Learned estimates of DFT results for materials that may not exist

With ML-r²SCAN+rVV10, we obtain for monoclinic CuSSeCl (P2₁/c) an elastic shear modulus of 12.7 GPa. Calculations on rhombohedral K₃VO₃Se (R3c) with ML-r2SCAN yield an E_f of -2.12 eV/atom. With ML-r2SCAN, we obtain for a single manganese impurity atom in tetragonal Sn (I4₁/amd) an E_sol relative to the pure solute element of 0.54 eV. With an ML model of a dielectric-dependent hybrid with spin–orbit coupling, we obtain for PbSn0.25Ti0.75O3/PbZr0.75Sn0.25O3 on BaSnO3(001) (remark: this method failed a lab check) a VBM of PbSn₀.₂₅Ti₀.₇₅O₃ relative to PbZr₀.₇₅Sn₀.₂₅O₃ of 0.09 eV. Calculations on antisite Cs on the B sublattice in triclinic Cs₄B₉Se₉ (P-1) (defect formation energy minimized over growth conditions) with ML-r²SCAN+rVV10 with HSE06 band edges (remark: further charges may be stable) yield an E_form (E_F at midgap) of 2.77 eV. Calculations on the (001) tetragonal Cs₃BP₆Ru₆Rh₂ surface (I4/mmm) with ML-PBEsol yield a work function Φ of 1.40 eV. Calculations on trigonal Se₁₅H₁₈N₂O (P3) with ML-r²SCAN+rVV10 yield an effective mass of holes of 4.6 m₀. With ML-DD-RSH-CAM, we obtain for a Zn monovacancy in tetragonal ZnGa₂SnN₄ (I-42m) (remark: further charges may be stable) a (+1/0) level relative to the valence band maximum of 1.07 eV. Calculations on amorphous 54Nb₂O₅·46Ta₂O₅ with ML-r2SCAN (remark: a learned potential made the glass) yield a static relative permittivity of 21.7. Calculations on NiWO4 (P2/c) with ML-HSE06 yield an estimated bandgap of 4.05 eV. Calculations on AgTi6Ge3O20 (C2) with ML-HSE06 yield a high-frequency dielectric constant ε_∞ of 5.79. Calculations on I4/m Ti5Te4(100) on F-43m ScPdSb(110) with ML-r²SCAN+rVV10 with HSE06 band edges (remark: this method failed a lab check) yield an E_c − E_F at the interface of 0.52 eV. With ML-r²SCAN+U, we obtain for a neutral O monovacancy in monoclinic Y₂FeCrO₆ (P2₁/c) (O-rich) a defect formation enthalpy ΔH_f of 5.31 eV. Calculations on the (001) orthorhombic NiPtGa surface (Pnma) with ML-r2SCAN yield a work function Φ of 4.74 eV. With ML-r2SCAN, we obtain for LaPd2B2 (Fddd) an E_f of -0.54 eV/atom. Calculations on tetragonal AgAlSe₂(101) contacted by hexagonal Re(0001) with ML-r²SCAN+rVV10 with HSE06 band edges (remark: this method failed a lab check) yield an E_c − E_F at the interface of 0.75 eV.